Estimates for ideal, clean interfaces

ML-estimated r2SCAN+rVV10 gives R-3m BaGeF6(11-20) on I4/mmm Ca4Bi2O(001) a work of separation per unit area of 0.49 J/m^2.
ML-estimated r2SCAN+rVV10 gives Fm-3m CoSi2(110) on Cmcm Ta3N5(001) (remark: this method failed a lab check: work of separation) a work of separation per unit area of 1.97 J/m^2.